Estimated by a model fitted to DFT

The 0 state of the interstitial Cu atom in 3C-SiC was studied in ML-predicted r2SCAN, where its migration enthalpy equals 1.39 eV.

Within ML-predicted HSE06, As_O + V_O complex [-1] in α-quartz SiO2 is found to have a kinetic barrier to long-range diffusion of 4.65 eV.

Within estimated HSE06, the first-neighbour pair formed by a single Be atom replacing Ge and the Sn-on-Ge substitution in tetragonal GeO2 is found to have a reaction energy gain for Be_Ge(0) + Sn_Ge(0) → Be_Ge–Sn_Ge(0) of 0.29 eV.

The Al_Zr substitutional defect next to a single Cu interstitial in monoclinic ZrO2 was studied in surrogate HSE06 (remark: shallow levels aren't counted), where its CBM-referenced depth of ε(+1/0) equals 2.43 eV.

B on Si's site next to interstitial Be in β-Si3N4 was studied in ML-predicted HSE06, where its binding energy (attraction positive) for B_Si(-1) + Be_i(0) → B_Si–Be_i(-1) equals 0.65 eV.

Within estimated HSE06, a complex of a Re_Ga substitution and a Te atom occupying an O site in β-Ga2O3 is found to have a binding energy (positive if they attract) (Fermi level at the host's own trapped hole's level) of -3.07 eV.

Within ML-estimated HSE06, strontium substituting for aluminum paired with a titanium atom occupying an aluminum site in w-AlN (remark: shallow levels aren't counted) is found to have a transition level for +1/0 relative to the VBM of 0.77 eV.

Within ML-HSE06, the nearest-neighbour pair of the Si_Ge substitutional defect and Sn at a site normally held by Ge in diamond-cubic Ge (space group Fd-3m) is found to have a binding energy of the 0 complex of 0.01 eV.

An interstitial Mn atom as a nearest neighbour of Be at a site normally held by B in hexagonal BN was studied in estimated HSE06, where its binding energy (positive if they attract) (Be_B(-1) + Mn_i(+2) → Be_B–Mn_i(+1)) equals 3.11 eV.

Within surrogate HSE06, the C_O-W_Hf complex in monoclinic HfO2 (space group P21/c) is found to have a fixed-charge binding energy (q = -3) of -0.04 eV.

Within ML-r2SCAN, Ga migration by the interstitial mechanism in C (space group Fd-3m) (diamond-cubic, charge 0) is found to have a hopping barrier for long-range diffusion of 3.11 eV.

S occupying one Si site as a nearest neighbour of Mn at an interstitial site in silicon was studied in estimated HSE06 (remark: shallow levels aren't counted), where its thermodynamic +1/0 level above the valence band equals 1.03 eV.

Within estimated HSE06, the Si-on-B substitution paired with the Ga-on-As substitution at nearest-neighbour distance in zinc-blende BAs is found to have a binding energy with the Fermi level at the valence band's top of 0.39 eV.

Within surrogate HSE06, a complex of Ti in place of one Y atom and an O interstitial in bixbyite Y2O3 is found to have a fixed-charge binding energy for Ti_Y(0) + O_i(-2) → Ti_Y–O_i(-2) of 0.36 eV.

Ge on Al's site next to W on Al's site in θ-Al2O3 was studied in ML-estimated HSE06, where its binding energy (Fermi level at the conduction band's bottom) equals 0 eV.

Within ML-estimated HSE06, the Cd_Zr-Mg_Hf complex in HfZrO4 (space group Pc) (an ordered alloy) (remark: shallow levels aren't counted) is found to have a -2/-4 level relative to the VBM of 1.73 eV.

An empty Al lattice site paired with Lu substituting for La at nearest-neighbour distance in rhombohedral LaAlO3 was studied in ML-estimated HSE06, where its defect-pair binding energy for Lu_La(0) + v_Al(+2) → Lu_La–v_Al(+2) equals 0.13 eV.

Interstitially diffusing Ge with charge -2 in HfSiO4 (zircon-type) was studied in ML-estimated r2SCAN, where its migration barrier equals 0.82 eV.

Within surrogate HSE06, substitutional P on the N site directly beside Cu at an interstitial site in wurtzite GaN is found to have an energy lowering upon pairing, P_N(0) + Cu_i(+1) → P_N–Cu_i(+1) of 0.31 eV.

The nearest-neighbour configuration of the Zn_i defect and the Zn_i defect in wurtzite ZnO was studied in estimated HSE06, where its binding energy (positive if they attract) (Fermi level at the conduction band's bottom) equals -0.53 eV.

A vacancy left by a missing O atom directly beside one F atom in place of a host O atom in cuprite Cu2O was studied in ML-HSE06 (remark: shallow levels aren't counted), where its position of the 0/-1 level above the VBM equals 1.01 eV.

Within ML-predicted HSE06, F in place of one Te atom beside Br substituting for Te in zinc-blende CdTe (remark: shallow levels aren't counted) is found to have a +2/0 ionization level above the VBM of 1.17 eV.

Mn occupying one Sc site adjacent to an extra Cl atom between lattice sites in bixbyite Sc2O3 was studied in ML-predicted HSE06, where its charge-conserving binding energy for Mn_Sc(-1) + Cl_i(0) → Mn_Sc–Cl_i(-1) equals 0.92 eV.

Within estimated HSE06, a complex of a S_O substitution and zinc in place of one indium atom in bixbyite In2O3 is found to have a Fermi-level-dependent binding energy at the host's own trapped hole's level of 2.73 eV.

The first-neighbour pair formed by the Cd-on-W substitution and a single Te atom replacing Se in 2H-WSe2 was studied in ML-predicted HSE06 (remark: shallow levels aren't counted), where its thermodynamic -1/-2 level above the valence band equals 0.84 eV.

Ge on Ti's site next to interstitial Fe in tetragonal SrTiO3 was studied in estimated HSE06 (remark: shallow levels aren't counted), where its position of the +2/+1 level above the VBM equals 1.67 eV.

Substitutional Ga on the P site with interstitial Cu as its nearest neighbour in cubic InP (space group F-43m) was studied in surrogate HSE06 (remark: shallow levels aren't counted), where its +2/+1 ionization level above the VBM equals 0.21 eV.

The V_S-O_i complex in zinc-blende ZnS (space group F-43m) was studied in ML-estimated HSE06, where its binding energy (positive if they attract) (Fermi level at the valence band's top) equals 1.04 eV.

Within estimated HSE06, Ge on Ga's site next to Te on P's site in 3C-GaP is found to have a binding energy (positive if they attract) (Ge_Ga(+1) + Te_P(+1) + 2 e⁻ → Ge_Ga–Te_P(0)) of -0.12 eV.